Output of a DFT surrogate for known or invented materials (not first-principles results).

- Mn4BeAlC2 (space group P-6m2): ML-r2SCAN Pugh's ductility index (B/G) 1.48
- Ac2Ge2Se (space group R-3m): ML-r2SCAN+rVV10 Pugh's ductility index (B/G) 2.51